| Compound | Method | Remark | Result |
|---|---|---|---|
| Ba2ZnN2(001) with a Pb2ZrTiO6(110) [perovskite (100)] overlayer | ML-r2SCAN+rVV10 with HSE06 band edges | - | conduction band lineup (Pb2ZrTiO6 measured from Ba2ZnN2) 1.0 eV |
| P63mc CdBr2(0001) [4H polytype] on Fd-3m Ge(111) | ML-r2SCAN+rVV10 with HSE06 band edges | - | conduction band lineup (CdBr2 measured from Ge) 0.1 eV |
| tetragonal PbTiO3(100) with a BaCu2O2(001) overlayer | ML-r2SCAN+rVV10 with HSE06 band edges | - | conduction band lineup (BaCu2O2 measured from PbTiO3) 0.1 eV |
| LuNbO4(010) with a Cu3TaTe4(110) overlayer | ML-r2SCAN+rVV10 with HSE06 band edges | - | conduction band lineup (Cu3TaTe4 measured from LuNbO4) 0.3 eV |
| TlSbTe2(10-11) with a KMgF3(100) overlayer | ML-r2SCAN+rVV10 with HSE06 band edges | - | conduction band lineup (KMgF3 measured from TlSbTe2) 4.9 eV |
| RbCl(100) with a cubic ZnS(100) overlayer, fit 2 | ML-r2SCAN+rVV10 with HSE06 band edges | - | conduction band lineup (ZnS measured from RbCl) -0.7 eV |
| tetragonal BaTiO3(100) with a Ba2ZnN2(110) overlayer, fit 3 | ML-r2SCAN+rVV10 with HSE06 band edges | - | conduction band lineup (Ba2ZnN2 measured from BaTiO3) -0.4 eV |
| RbTmO2(10-14) with a GaAs(111)B overlayer, fit 3 | ML-r2SCAN+rVV10 with HSE06 band edges | 4f levels left out | conduction band lineup (GaAs measured from RbTmO2) -1.2 eV |
| I41/a NbO2(100) on P63/mmc Al5C3N(0001) | ML-r2SCAN+rVV10 with HSE06 band edges | - | conduction band lineup (NbO2 measured from Al5C3N) -0.7 eV |
| P21/m V2O5(001) on C2/m AlNbO4(110), fit 2 | ML-r2SCAN+rVV10 with HSE06 band edges | - | conduction band lineup (V2O5 measured from AlNbO4) -3.9 eV |
| trigonal SiO2(10-10) with a ZnAl2Te4(100) overlayer | ML-r2SCAN+rVV10 with HSE06 band edges | - | conduction band lineup (ZnAl2Te4 measured from SiO2) -1.8 eV |
| SiO2(110) [I-42d] with a BiInO3(110) overlayer | ML-r2SCAN+rVV10 with HSE06 band edges | - | conduction band lineup (BiInO3 measured from SiO2) -1.7 eV |
| MoSe2(0001) with a Ca3BiN(110) overlayer | ML-r2SCAN+rVV10 with HSE06 band edges | - | conduction band lineup (Ca3BiN measured from MoSe2) 0.7 eV |
| Fm-3m RbCl(100) on I-42d CuInSe2(110) | ML-r2SCAN+rVV10 with HSE06 band edges | - | conduction band lineup (RbCl measured from CuInSe2) 2.7 eV |
| cubic SrSnO3(100) with a Nb2Se9(001) overlayer | ML-r2SCAN+rVV10 with HSE06 band edges | - | conduction band lineup (Nb2Se9 measured from SrSnO3) -0.3 eV |
| trigonal SiO2(10-11) with a BaZnF4(010) overlayer, fit 2 | ML-r2SCAN+rVV10 with HSE06 band edges | - | conduction band lineup (BaZnF4 measured from SiO2) -0.8 eV |
| NiTiO3(10-11) with a CaGa4O7(20-1) overlayer | ML-r2SCAN+rVV10 with HSE06 band edges | - | conduction band lineup (CaGa4O7 measured from NiTiO3) -0.2 eV |
| KDyS2(0001) with a MgO(100) overlayer, fit 2 | ML-r2SCAN+rVV10 with HSE06 band edges | 4f levels left out | conduction band lineup (MgO measured from KDyS2) -0.1 eV |
| GaAs(111)B with a Na2S(111) overlayer | ML-r2SCAN+rVV10 with HSE06 band edges | - | conduction band lineup (Na2S measured from GaAs) 0.2 eV |
| cubic ZnS(100) with a Mg3NF3(100) overlayer | ML-r2SCAN+rVV10 with HSE06 band edges | - | conduction band lineup (Mg3NF3 measured from ZnS) 1.4 eV |
| Ge(100) with a triclinic HfZrO4(001) [baddeleyite (001)] overlayer | ML-r2SCAN+rVV10 with HSE06 band edges | - | conduction band lineup (HfZrO4 measured from Ge) 0.7 eV |
| Fm-3m ThO2(111) on Fm-3m KBr(100) | ML-r2SCAN+rVV10 with HSE06 band edges | - | conduction band lineup (ThO2 measured from KBr) 0.5 eV |
| CaS(100) with a hexagonal GaN(11-20) overlayer | ML-r2SCAN+rVV10 with HSE06 band edges | - | conduction band lineup (GaN measured from CaS) -0.3 eV |
| Pca21 PtGeSe(100) on Fd-3m MgAl2O4(111) | ML-r2SCAN+rVV10 with HSE06 band edges | - | conduction band lineup (PtGeSe measured from MgAl2O4) -4.1 eV |
| SnSe(100) [Pnma] with a SrS(100) overlayer | ML-r2SCAN+rVV10 with HSE06 band edges | - | conduction band lineup (SrS measured from SnSe) 1.3 eV |
| TiPtGe(100) with a SrHfO3(010) overlayer | ML-r2SCAN+rVV10 with HSE06 band edges | - | conduction band lineup (SrHfO3 measured from TiPtGe) 0.9 eV |
| P4mm PbTiO3(100) on R-3m KDyS2(10-14) | ML-r2SCAN+rVV10 with HSE06 band edges | 4f levels left out | conduction band lineup (PbTiO3 measured from KDyS2) -1.1 eV |
| MnF2(100) with a Si(100) overlayer | ML-r2SCAN+rVV10 with HSE06 band edges | - | conduction band lineup (Si measured from MnF2) -1.4 eV |
| BaS(100) with a CuCrO2(1-102) overlayer | ML-r2SCAN+rVV10 with HSE06 band edges | - | conduction band lineup (CuCrO2 measured from BaS) 0.5 eV |
| HfSiO4(110) with a MnSe(100) overlayer | ML-r2SCAN+rVV10 with HSE06 band edges | - | conduction band lineup (MnSe measured from HfSiO4) -0.7 eV |
| AlGaAs2(100) [zincblende (110)] with a CaBr2(010) overlayer | ML-r2SCAN+rVV10 with HSE06 band edges | - | conduction band lineup (CaBr2 measured from AlGaAs2) 1.6 eV |
| P-3m1 MgCl2(0001) on Cmcm Ca3VN3(100) | ML-r2SCAN+rVV10 with HSE06 band edges | - | conduction band lineup (MgCl2 measured from Ca3VN3) -0.9 eV |